## Li3MgNbO5 (Cc), Li vacancy defect (VLi)
ML-HSE06 results
remark: further charges may be stable
acceptor ionization energy (0/-1): 0.80 eV

## HgZn2Se2S (Cmc21, #36), substitutional cesium impurity at the zinc site
ML-HSE06 results
remark: further charges may be stable
acceptor ionization energy (0/-1): 0.48 eV

## CuZn2AlSe4 (I-42m), Se-site N (NSe)
ML-DD-RSH-CAM results
remark: further charges may be stable
acceptor ionization energy (0/-1): 1.23 eV

## Ca3La4O9 (R3), O antisite on the Ca site (OCa)
ML-r²SCAN with HSE06 band edges results
remark: further charges may be stable
acceptor ionization energy (0/-1): 1.51 eV